Ca2TiRh4Sb3 (P-4m2, no. 115); ML-DFT-r2SCAN; elastic tensor component C44: 32 GPa
o-ErMnO3; ML-r²SCAN+U; elastic tensor component C44: 86 GPa
MnV3 (P6_3/mmc, no. 194); ML-DFT-r2SCAN; elastic tensor component C44: 70 GPa
AlV4Se8 (P6_3/mmc, no. 194); ML-DFT-r2SCAN; elastic tensor component C44: 43 GPa
MgNiO4In2 (P4/mmm, no. 123); ML-DFT-r2SCAN; elastic tensor component C44: 66 GPa
Ba2Au3GaBi4 (P-4m2, no. 115); ML-r²SCAN+rVV10; elastic tensor component C44: 17 GPa
ZrNbPd6 (P-6m2); ML-DFT-r2SCAN; elastic tensor component C44: 69 GPa
CaSi2O5 (Pbam, no. 55); ML-DFT-r2SCAN; elastic tensor component C44: 123 GPa
CuPd6Ir2 (Fmmm, no. 69); ML-DFT-r2SCAN; elastic tensor component C44: 95 GPa
Mn4Fe5Re2Ir3 (C2); ML-DFT-r2SCAN; elastic tensor component C44: 106 GPa
TbMgInNiAg6 (I4mm); ML-DFT-r2SCAN; elastic tensor component C44: 39 GPa
Li15Lu2ZrNb4V8 (C2, no. 5); ML-DFT-r2SCAN; elastic tensor component C44: 31 GPa
Sr2NdNbO6 (Fm-3m, no. 225); ML-DFT-r2SCAN; elastic tensor component C44: 37 GPa
Ti2IrO6 (P4_2/mnm, no. 136); ML-r²SCAN+U; elastic tensor component C44: 105 GPa
Pt2Cu3Ag (P4/nmm, no. 129); ML-DFT-r2SCAN; elastic tensor component C44: 83 GPa
FrCs2Al3Se6 (P31c, no. 159); ML-DFT-r2SCAN; elastic tensor component C44: 7 GPa